Estimates for ideal, clean interfaces

[ML-r2SCAN+rVV10] KLaS2(10-14) on top of SnF3(100): work of separation W_sep = 0.61 J/m²
[ML-r2SCAN+rVV10] TiSi2(001) (Fddd) on top of PdTe(0001): work of separation W_sep = 2.96 J/m²
[ML-r2SCAN+rVV10] YbIn(111) on top of ScSi(010): work of separation W_sep = 1.82 J/m²
[ML-r2SCAN+rVV10] Sb(0001) on top of YPt2(110): work of separation W_sep = 1.76 J/m²
[ML-r2SCAN+rVV10] Fm-3m KCl(100) on P3121 BeF2(10-11): work of separation W_sep = 0.44 J/m²
[ML-r2SCAN+rVV10] MgCu2(100) on top of Ir3Si(110): work of separation W_sep = 3.99 J/m²
[ML-r2SCAN+rVV10] Nb(110) on top of Li3Sb(111) (remark: this method failed a lab check: work of separation): work of separation W_sep = 1.25 J/m²
[ML-r2SCAN+rVV10] YMg(100) on top of YGe3(010): work of separation W_sep = 2.94 J/m²
[ML-r2SCAN+rVV10] Cu(110) on top of A15 W(100): work of separation W_sep = 4.48 J/m²
[ML-r2SCAN+rVV10] SnS2(0001) on top of KSmS2(10-11): work of separation W_sep = 0.22 J/m²
[ML-r2SCAN+rVV10] R-3m Ti5Al2C3(0001) on Pm-3m PdCu3(100): work of separation W_sep = 4.59 J/m²
[ML-r2SCAN+rVV10] RuAl(110) on LaOCl(001) (matlockite structure) (remark: this method failed a lab check: a work of adhesion's change between two substrates): work of separation W_sep = 0.59 J/m²
[ML-r2SCAN+rVV10] P-43m Cu3NbS4(100) on R-3c CaCO3(10-14): work of separation W_sep = 0.64 J/m²
[ML-r2SCAN+rVV10] Er(10-10) on top of TaO2(110): work of separation W_sep = 3.35 J/m²
[ML-r2SCAN+rVV10] NiS(02-21) on top of Sr3Sn2O7(100) (remark: this method failed a lab check: work of separation): work of separation W_sep = 0.65 J/m²
[ML-r2SCAN+rVV10] Sm(0001) on top of hexagonal MoTe2(0001) (remark: this method failed a lab check: work of separation): work of separation W_sep = 1.68 J/m²
[ML-r2SCAN+rVV10] NaRhO2(10-14) on top of TbNiSb(110): work of separation W_sep = 2.22 J/m²
[ML-r2SCAN+rVV10] TiGe2(111) on top of CdP2(010) (remark: this method failed a lab check: work of separation): work of separation W_sep = 0.94 J/m²
[ML-r2SCAN+rVV10] Cu2CdSnTe4(001) on top of NaRhO2(10-14): work of separation W_sep = 0.83 J/m²
[ML-r2SCAN+rVV10] Nb3Pt(110) on top of A15 W(110): work of separation W_sep = 7.29 J/m²
[ML-r2SCAN+rVV10] I-42d ZnSnP2(110) on R-3m NaErS2(0001): work of separation W_sep = 0.28 J/m²
[ML-r2SCAN+rVV10] Co2Si(101) on top of Ni2Si(101): work of separation W_sep = 5.56 J/m²
[ML-r2SCAN+rVV10] VB2(10-11) on top of Nb3B2(111): work of separation W_sep = 4.23 J/m²
[ML-r2SCAN+rVV10] In(101) in contact with ZnTiO3(10−14) (remark: this method failed a lab check: a work of adhesion's change between two substrates): work of separation W_sep = 0.59 J/m²